Surrogate-model predictions:

| Formula | Symmetry | System | Method | Remark | Result |
|---|---|---|---|---|---|
| Be1 Te2 Zn1 | P3m1 | - | ML-r²SCAN | - | effective mass of a hole (m*h) 0.50 m_0 |
| Ge4 Pd2 Pt8 Sr15(001) surface | I4/m | - | an ML model of the study of adsorption in HSE06 (starting from r²SCAN's structures) | - | COOH adsorption energy (HSE06) -1.77 eV |
| amorphous In17.2Sn12.3Zr4.5Zn3.4O62.7 | - | - | ML-r²SCAN+rVV10 | a learned potential made the glass | mass per unit volume 6.51 g/cm³ |
| O4 Y2(0001) surface | P31m | - | ML-r²SCAN+rVV10 | - | surface energy γ 1.03 J/m² |
| amorphous Al24.8Ga12La3.2O60 | - | - | ML-r²SCAN | a learned potential made the glass | estimated band gap Eg including band-tail states 3.77 eV |
| MgS(100) [Fm-3m]/CdSiAs2(101) [I-42d] interface | - | - | ML-r²SCAN+rVV10 | this method failed a lab check | ideal work of separation 0.31 J/m² |
| Al1 As1 Na5 Pd6 Sn1(013) surface | Pnma | - | ML-r²SCAN | - | electron work function 3.31 eV |
| Cl9 Cs1 Hg6 P3 Sr1 | P2/m | - | ML-G0W0 with spin-orbit coupling | - | estimated bandgap energy 2.74 eV |
| Ga4 Rh2 Sc5(100) surface | I-43m | - | ML-r²SCAN | - | electron work function 3.59 eV |
| Ta(111)/single-layer WSi2N4 contact | - | - | ML-r²SCAN+rVV10 with HSE06 band edges | this method failed a lab check | ΦBn 0.15 eV |
| In2 Mg4 N8 P6 Sr4 Ti1 | P-1 | - | ML-r²SCAN | - | electronic contribution to the dielectric constant from r2SCAN 7.08 |
| Nb | P63/mmc | dilute solid solution of hafnium | ML-r²SCAN | - | ΔH_sol (elemental solute reference) 0.15 eV |
| As7 Mg1 Na3 Sn1 Tl2 | I-42m | carriers: electrons | ML-HSE06 with spin-orbit coupling where it matters, over all directions | - | CBM effective mass 0.271 m_0 |
| TlSi3 on amorphous Al2O3 | - | - | ML-r²SCAN | a learned potential made the glass | work of separation W_sep without relaxation 0.78 J/m² |
| Rh2 Zn1 | Fd-3m | - | ML-r²SCAN+rVV10 | - | shear modulus of elasticity 78 GPa |
| Nd2 Ni1 Sn1(010) surface | Cmcm | - | ML-r²SCAN | - | electron work function 2.90 eV |